Approximate values from a learned model for known or invented materials:

When amorphous Ge44Si10Te26Se20 is calculated with ML-r²SCAN with HSE06's shift (remark: a learned potential made the glass; this method failed a lab check), the estimated Eg (Tauc) is 0.63 eV.
We ran ML-r²SCAN with HSE06's shift on amorphous Si0.64Nb0.36O1.428N0.502 (remark: a learned potential made the glass; this method failed a lab check) and found that its estimated Eg (Tauc) is 3.59 eV.
We ran ML-r²SCAN with HSE06's shift on amorphous Zr0.97Sr0.03O0.39N1.054 (remark: a learned potential made the glass; this method failed a lab check) and found that its estimated Eg (Tauc) is 2.70 eV.
When amorphous Al55Co45 oxide is calculated with ML-r²SCAN with HSE06's shift (remark: a learned potential made the glass; this method failed a lab check), the estimated Eg (Tauc) is 4.07 eV.